Estimates, from a fitted model

For each compound: ML-estimated high-frequency dielectric constant; ML-estimated band-gap energy [electron volts]; ML-estimated total thermal conductivity [W/(m K)]
Br6Se is 5.7 2.08 0.69
HHoO2 (P2_1/m) is 3.60 5.62 3.44
GeO is 6.1 1.97 6.4
I3Mn is 5.6 2.39 1.03
SmGaO3 is 4.16 4.94 6.1
Mn7O12Ru is 6.9 1.31 3.47
LiSnSbS5 (Pnma) is 7.0 1.87 1.12
AsCdLi (P4/nmm) is 11.0 0.62 4.21
GdNdO18P3Ta3 is 3.61 4.61 2.14
Fe2CoO5 is 6.9 1.43 7.6
CuIn0.93Mn0.07Se2 is 8.0 1.13 3.60
Cu2TeS3 is 9.0 1.32 1.80
K0.25Cs0.75I is 2.96 5.77 0.79
TbYO3 is 3.87 5.41 3.12
O6Rb8Ru is 3.23 1.01 1.15
Si0.98P0.02 is 11.7 1.15 46.8